Surrogate-model predictions

monoclinic hafnium oxide [#14], silicon–beryllium defect pair (Si_Hf–Be_i); ML-predicted HSE06; binding energy (positive if they attract) (Si_Hf(-1) + Be_i(0) → Si_Hf–Be_i(-1)) 1.63 eV
beta-silicon carbide, iodine–vacancy defect pair (I_C–v_Si); surrogate HSE06; binding energy (positive if they attract) (between neutral defects) 6.23 eV